ZnMgBa<sub>2</sub>Sb<sub>2</sub>F<sub>2</sub> (space group No. 129)
functional: ML-r2SCAN meta-GGA
mean lattice thermal conductivity with one isotope of each element at 300 K by the Boltzmann equation in r2SCAN: 2.88 W/(m K)

ZnCa<sub>2</sub>F<sub>6</sub> (space group No. 58), temperature: 300
functional: ML-r2SCAN meta-GGA
mean lattice thermal conductivity with one isotope of each element at 300 K by the Boltzmann equation in r2SCAN: 2.62 W/(m K)

Li2MgGeTe4 (space group I-42m), temperature: 300
functional: ML-r2SCAN meta-GGA
mean lattice thermal conductivity with one isotope of each element at 300 K by the Boltzmann equation in r2SCAN: 4.3 W/(m K)

Al<sub>2</sub>GeSe (space group No. 122), T/K = 300
functional: ML-r2SCAN meta-GGA
isotopically pure lattice thermal conductivity: 24.0 W/(m K)

Sr4In5AgTeSe11 (space group Pmmm), at 300 K
functional: ML-r2SCAN+rVV10
isotopically pure lattice thermal conductivity: 0.87 W/(m K)

ScSbS<sub>3</sub> (space group No. 62), T/K = 300
functional: ML-r2SCAN+rVV10
isotopically pure lattice thermal conductivity: 2.68 W/(m K)

KGa<sub>3</sub>S<sub>2</sub>O<sub>6</sub>F<sub>6</sub> (space group No. 186), T/K = 300
functional: ML-r2SCAN meta-GGA
isotopically pure lattice thermal conductivity: 1.32 W/(m K)

CsBiC<sub>2</sub>O<sub>6</sub> (space group No. 2), T/K = 300
functional: ML-r2SCAN meta-GGA
isotopically pure lattice thermal conductivity: 0.82 W/(m K)